# A fitted model's guesses for possibly hypothetical materials

## BaBeO$_2$ in Pna2$_1$, #33
ML-HSE06, on the structure from r²SCAN results
optical dielectric constant ε$_∞$ calculated with HSE06: 3.41

## Sr$_2$MgO$_2$Cl$_2$ in C2/m, #12
ML-HSEsol results
high-frequency dielectric constant: 3.01

## Ca$_4$Al$_2$Si$_2$O$_{11}$ in Cc, #9
ML-r2SCAN meta-GGA results
high-frequency dielectric constant: 3.12

## Bi$_3$O$_4$F in C2/c, #15
ML-HSE06 hybrid DFT results
high-frequency dielectric constant: 4.47

## ZnCoSiO$_4$ in Pbam, #55
ML-HSE06 hybrid DFT results
high-frequency dielectric constant: 3.23

## Mg5O4(O2) in I4/mmm
ML-r2SCAN meta-GGA results
ε$_∞$ (r2SCAN): 3.05

## Y₇HfGeW₇O₃₂ in P1, #1
ML-r²SCAN+U and HSE06 results
high-frequency dielectric constant: 4.64

## Sn₂TeSeS₈ in P3
ML-r²SCAN and r²SCAN+rVV10 results
high-frequency dielectric constant: 8.1

## H$_3$MoO$_6$ in Ia$\bar{3}$, #206
ML-HSE06 hybrid DFT results
high-frequency dielectric constant: 3.51

## TlBSe$_2$ in I4/mcm, #140
ML-r²SCAN and r²SCAN+rVV10 results
high-frequency dielectric constant: 8.1

## TbWO4F in P21/c
ML-r2SCAN meta-GGA results
high-frequency dielectric constant: 3.34

## LiGd3W3SiO16 in P-4
ML-r²SCANh results
high-frequency dielectric constant: 3.96